Neural-network predictions for real and hypothetical materials

We ran ML-r2SCAN+rVV10 with HSE06 band edges on the hydrogen interstitial in ZnCdMg₂Se₄ (I4̄2m) (at the allowed chemical potentials that minimize its formation energy) (remark: further charges may be stable) and found that its formation energy in the +1 charge state with the Fermi level at the valence band maximum is 0.36 eV.

When Sn₇Ga₈CoF₄₀ (C2) is calculated with ML-DFT-r2SCAN, the E_coh is 4.19 eV/atom.